Neural-network predictions (not calculations)

Within ML-r2SCAN, Ti21Nb3InCuMo7Pt7 (space group Cmmm) is found to have a plasma frequency of 2.7 eV.
Ce2 Ni2 O5 S1 (space group No. 166) was studied in ML-HSE06, where its predicted band gap equals 1.5 eV.
Within ML-r2SCAN+rVV10, a Nd$_{2}$O$_{2}$Se(0001) [P$\bar{3}$m1]/Ba$_{2}$Bi$_{2}$O$_{5}$(10$\bar{1}$) [P2$_{1}$/c] junction (remark: this method failed a lab check) is found to have a work of separation of 0.6 J/m².
ordered Mg$_{0.5}$Zn$_{0.5}$Se (space group No. 115) was studied in ML-r2SCAN and r2SCAN+rVV10, where its electronic permittivity equals 5.2.
amorphous Al$_{11}$As$_{29}$Se$_{42}$Te$_{18}$ was studied in an ML model of a learned potential, where its density equals 4.5 g/cm³.
A (10$\bar{1}$4)-oriented surface of Al1 Co2 Sn2 (space group No. 164) was studied in ML-r2SCAN, where its work function equals 4.5 eV.
Within an ML model of a learned potential, amorphous La36Sc33Si25Ta6 oxide is found to have a density of 4.9 g/cm³.
Al1 Fe1 Mg1 (space group No. 38) was studied in ML-r2SCAN, where its shear modulus equals 60 GPa.
A pair of In_Ta and Ta_In antisite defects in In2 Si9 Ta1 (space group No. 123) (charge: 0) was studied in ML-r2SCAN, where its energy to exchange two nearby atoms equals 1.5 eV.
Within an ML model of a dielectric-dependent hybrid + SOC, the junction between Ba$_{0.5}$Pb$_{0.5}$TiO$_{3}$ and Ba$_{0.5}$Pb$_{0.5}$HfO$_{3}$ on KTaO$_{3}$(001) (remark: this method failed a lab check) is found to have an electron barrier from the first layer into the second of 1.0 eV.
O8 Pd1 Sr2 V2 (space group No. 2) was studied in ML-r2SCAN+rVV10, where its energy of formation equals -2.6 eV per atom.
amorphous Si91Ti7Y2 oxide was studied in ML-HSE06 (remark: a learned potential made the glass), where its predicted gap with tail states equals 5.4 eV.
the a-Y$_{0.9}$Dy$_{0.1}$O$_{1.5}$–4H-SiC interface was studied in ML-r2SCAN with hybrid band edges (remark: a learned potential made the glass; this method failed a lab check; 4f levels left out), where its electron barrier equals -0.2 eV.
K in W at 800 K was studied in ML-r2SCAN, where its free energy of segregation to grain boundaries equals -2.7 eV.
A (10$\bar{1}$)-oriented surface of Al1 B1 Ba1 O4 (space group No. 14) (from the bulk band edges) was studied in ML-r2SCAN, where its ionization potential equals 6.1 eV.
Within an ML model of a dielectric-dependent hybrid + SOC, the junction between β-Ga$_{2}$O$_{3}$ and β-Al$_{1.5}$In$_{0.5}$O$_{3}$ on β-Al$_{0.75}$Ga$_{1.25}$O$_{3}$(010) (remark: this method failed a lab check) is found to have an electron barrier from the first layer into the second of 0.8 eV.